Neural-network predictions for known or invented materials (not simulated directly):

ML-r2SCAN gives the (10-11) surface of hexagonal Be3InNi6PtV6 in P-6m2 an electron work function of 4.3 eV. ML-r²SCAN+rVV10 predicts that cubic LaRh2 (110) deposited on tetragonal barium titanate (110) (remark: this method failed a lab check) has a work of separation W_sep of 1.9 J/m2. ML-r²SCAN+rVV10 gives Sc0.52Hf0.48O1.079N0.441 glass (remark: a learned potential made the glass) an energy of formation from the elements of -3.2 eV atom⁻¹. ML-r²SCAN+rVV10 gives AsF3 in Pnma (remark: without LO-TO splitting) a top zone-centre optical mode of 693 cm^-1. ML-r²SCAN+U gives rhombohedral CsF3V in R-3m a bulk elastic modulus of 50 GPa. ML-r²SCAN+U+rVV10 predicts that monoclinic FeMnO5 in Cm has a conduction-band effective mass of 4 m0. ML-r²SCAN+rVV10 gives hexagonal molybdenum mononitride (10-10) deposited on D8m pentatungsten trisilicide (101), lattice match 2 (remark: this method failed a lab check) a work of separation W_sep of 4.0 J/m2. ML-r²SCAN with hybrid band edges gives a-Y0.9Ti0.1O1.55 deposited on gallium nitride (remark: a learned potential made the glass; this method failed a lab check) a CBM of Y0.9Ti0.1O1.55 relative to GaN of 1.5 eV. ML-r2SCAN gives In in Au at 650 K a free energy of grain boundary segregation of -0.2 eV. ML-HSE06 predicts that In3Si6Mo3O17 in P-1 has a predicted band gap of 1.9 eV. ML-r²SCAN+U predicts that a neutral O vacancy in BeFe2O4 in Imma (O-rich) has a formation energy E_f of 4.1 eV. ML-r2SCAN gives MnW on an a-HfSiO4 substrate (remark: a learned potential made the glass; this method failed a lab check) a metal gate effective work function of 4.3 eV. ML-r2SCAN gives crystalline Hf3ZrN4 on an a-ZrO2 substrate, with 2 O/nm² at the interface (remark: a learned potential made the glass) a work of separation with slabs frozen at the interface geometry of 4.7 J/m2. ML-r²SCAN with HSE06 band edges gives an O-for-F substitution in rhombohedral F6SnZn in R-3 (remark: further charges may be stable) a transition level ε(-/0) measured from the VBM of 4.0 eV. ML-r²SCAN+rVV10 gives the (001) surface of orthorhombic AcAsTe in Pnma an IP of 4.6 eV. ML-r2SCAN predicts that a neutral vacancy on the Zn sublattice in tetragonal CaPd2Zn9 in I41/amd (Zn-rich) has a formation energy E_f of 0.9 eV. ML-r²SCAN+rVV10 predicts that monoclinic C13H15BrF4N2 in Cc has an effective hole mass of 14 m0. ML-r²SCAN+rVV10 with HSE06 band edges gives Fm-3m MgO(100) on P-3m1 TiS2(0001) a VBM of MgO relative to TiS2 of -0.8 eV. ML-r2SCAN predicts that ZrMn2Al8Cu3Ni8 in Cmcm has a shear modulus G of 78 GPa. ML-r2SCAN gives the (111) surface of tetragonal Li3S2Se2Te2Zr3 in P4/mmm an electron work function of 3.7 eV. ML-r2SCAN predicts that Ag in dilute solid solution in Rh has a ΔH_sol (elemental solute reference) of 1.1 eV. ML-r²SCAN+rVV10 gives P4/nmm PbClF(001) on F-43m GaAs(110) (remark: this method failed a lab check) a work of separation W_sep of 0.3 J/m2. ML-r2SCAN predicts that monoclinic Bi7GaO12 in C2/c (remark: without LO-TO splitting) has a top zone-centre optical mode of 660 cm^-1. ML-LDA predicts that a neutral vacancy on the Th sublattice in hexagonal GeNiTh in P-62m (Th-rich) has a formation energy E_f of 3.4 eV. ML-PBEsol gives the (010) surface of KCe3Hf3Te10 in P-1 a surface energy σ of 0.2 J/m2. ML-r²SCAN+rVV10 predicts that amorphous Sn84Zn9Si7 oxide (remark: a learned potential made the glass) has a mass density (ρ) of 6.2 g cm⁻³. ML-r²SCAN with HSE06 band edges predicts that a Fe-for-Ca substitution in triclinic CaO5Si2 in P-1 (remark: further charges may be stable) has a transition level ε(-/0) measured from the VBM of 5.2 eV. ML-r²SCAN with HSE06 band edges predicts that TiNi on CdTe(001) (remark: this method failed a lab check) has an electron injection barrier of 0.4 eV. ML-r²SCAN with hybrid band edges predicts that a-Si0.6Ho0.4O1.8 deposited on 1L molybdenum disulfide (remark: a learned potential made the glass; this method failed a lab check; 4f levels left out) has a CBM of Si0.6Ho0.4O1.8 relative to MoS2 of 2.9 eV. ML-r²SCAN+rVV10 with HSE06 band edges gives a rhombohedral GST124 (0001)/rhombohedral KDyS2 (10-14) heterostructure (remark: 4f levels left out) a VBM of GeSb2Te4 relative to KDyS2 of 0.9 eV. ML-r²SCAN+rVV10 gives KCoHfS3 in P21/m a conduction-band effective mass of 0.8 m0. ML-r²SCAN+rVV10 predicts that monoclinic CaMnP2V in Pm has an ωp of 1.8 eV.